La<sub>2</sub>Ru<sub>2</sub>Sb<sub>3</sub> in P-1, (011) face by ML-r²SCAN → tensile surface stress averaged over directions 0.93 N/m
W<sub>2</sub>SiO<sub>6</sub> in Cm, (20-1) face by ML-r²SCAN → tensile surface stress averaged over directions 0.04 N/m
Hf<sub>6</sub>W<sub>5</sub> in C2/m, (10-1) face by ML-r²SCAN → tensile surface stress averaged over directions 2.41 N/m
La2RuGa2 in C2/m, (20-1) surface by ML-r²SCAN → tensile surface stress averaged over directions 1.02 N/m